{"compound": "Na2DyInO4", "space_group": "No. 10", "method": "ML-r²SCAN", "remark": "4f levels left out", "estimated energy gap [eV]": 3.28}
{"compound": "Pt3Hf–SiO2 interface", "method": "ML-r²SCAN", "remark": "a learned potential made the glass", "work per unit area to separate the interface without relaxation [J m⁻²]": 0.71}
{"compound": "La5Sc10Ga2Au4", "space_group": "No. 25", "system": "Sc–Au exchange defect, charge: 0", "method": "ML-r²SCAN", "swap energy ΔE_swap for two nearby atoms [eV]": 1.08}
{"compound": "CaAu2O4", "space_group": "I41/a", "system": "Li on Ca's site", "method": "ML-DD-RSH-CAM", "remark": "further charges may be stable", "(+/0) level relative to the valence band maximum [eV]": 0.42}
{"compound": "KSrInMoO6", "space_group": "R3", "method": "ML-r²SCAN", "estimated energy gap [eV]": 2.74}
{"compound": "LaBiZnO4", "space_group": "No. 11", "system": "neutral O vacancy defect, at the O-rich extreme", "method": "ML-r2SCAN+rVV10", "defect formation enthalpy ΔHf [eV]": 3.51}
{"compound": "monoclinic yttrium oxide hydroxide(100) slab", "system": "from the bulk band edges", "method": "ML-r²SCAN", "VBM depth below vacuum [eV]": 5.27}
{"compound": "AlxGa1−xAs (x = 0.8125)/GaAs1−xSbx (x = 0.375), strained to GaSb (001)", "method": "ML-HSE06 + spin-orbit coupling", "remark": "this method failed a lab check", "valence band offset (first layer relative to the second layer) [eV]": -0.58}